Compound  Space group  Theory  Magnetisation μ0M [T]
SrReO4  #88  ML-DFT (r2SCAN)  0.039